Predictions of a model fitted to DFT for known or invented materials

| compound | symmetry | system | theory | remark | result |
|---|---|---|---|---|---|
| Te₂SCl₄F₈ | P1̄, no. 2 | - | ML-r2SCAN+rVV10 | - | estimated band gap 3.21 eV |
| Hg0.375Mg0.625S/In0.9375Al0.0625As on GaSb(001) | - | - | ML-HSE06 + SOC | this method failed a lab check | electron barrier from the first layer into the second -0.40 eV |
| La₄Si₃ | Pm3̄n, no. 223 | - | ML-r2SCAN+rVV10 | - | formation energy -0.69 eV per atom |
| LiBeSb | P6₃mc, no. 186 | - | ML-HSE06 hybrid DFT | - | estimated band gap 1.23 eV |
| melt-quenched amorphous NbHfOx (Nb:Hf = 54:46) | - | - | ML-r2SCAN meta-GGA | a learned potential made the glass | static dielectric constant 20.3 |
| Pt15RuSe16 | Fmmm | - | ML-r2SCAN+rVV10 | - | electron effective mass 0.73 electron masses |
| Ba | P6₃/mmc, no. 194 | dilute Ta impurity | ML-r2SCAN meta-GGA | - | heat of solution from its element 2.08 eV |
| Dy2Cr3InPt6 | R-3m | - | ML-r2SCAN meta-GGA | 4f levels left out | estimated band gap 0.00 eV |